Fm3̄m Co(111) on a Fd3̄m Si(100) substrate was studied in ML-r2SCAN+rVV10 (remark: this method failed a lab check), where its interface separation energy equals 3.43 J/m^2. Within ML-r2SCAN+rVV10, Fm3̄m CaF₂(110) on an I4/mmm Sr₂TiO₄(001) substrate, fit 2 (remark: this method failed a lab check) is found to have an interface separation energy of 0.96 J/m^2. Within ML-r2SCAN+rVV10, Cmce BaSiN₂(010) on a P3̄m1 CaZn₂As₂(101̄1) substrate (remark: this method failed a lab check) is found to have an interface separation energy of 0.59 J/m^2. P6₃/mmc Hf₂S(0001) on a Pnnm CuSe₂(101) substrate was studied in ML-r2SCAN+rVV10 (remark: this method failed a lab check), where its interface separation energy equals 4.50 J/m^2. P6₃/mmc Mg(0001) on a Pmc2₁ ScAlN₂(100) [wurtzite (11-20)] substrate was studied in ML-r2SCAN+rVV10 (remark: this method failed a lab check), where its interface separation energy equals 1.35 J/m^2. Pm3̄m Pd₃Sn(100) on a P4/nmm CaHI(001) substrate was studied in ML-r2SCAN+rVV10 (remark: this method failed a lab check), where its interface separation energy equals 0.66 J/m^2. Within ML-r2SCAN+rVV10, R3c ZnSnO₃(112̄0) on a Pnnm CuSe₂(010) substrate (remark: this method failed a lab check) is found to have an interface separation energy of 0.73 J/m^2. Within ML-r2SCAN+rVV10, Fm3̄m CaS(100) on a Fm3̄m LiI(100) substrate, fit 2 (remark: this method failed a lab check) is found to have an interface separation energy of 0.42 J/m^2. Within ML-r2SCAN+rVV10, I4/mmm Pt₂Si(101) on an Imma Zn₂SnO₄(100) [spinel (110)] substrate (remark: this method failed a lab check) is found to have an interface separation energy of 1.51 J/m^2. I4/mmm TiAl₃(001) on a P4₂/mnm MgF₂(110) substrate was studied in ML-r2SCAN+rVV10 (remark: this method failed a lab check), where its interface separation energy equals 0.67 J/m^2. Within ML-r2SCAN+rVV10, I4̄2d ZnSiAs₂(110) on a P4̄m2 HgCdTe₂(100) [zincblende (110)] substrate, fit 2 (remark: this method failed a lab check) is found to have an interface separation energy of 0.44 J/m^2. Within ML-r2SCAN+rVV10, P6/mmm TaB₂(101̄2) on a Fd3̄m Si(111) substrate, fit 3 (remark: this method failed a lab check) is found to have an interface separation energy of 3.22 J/m^2.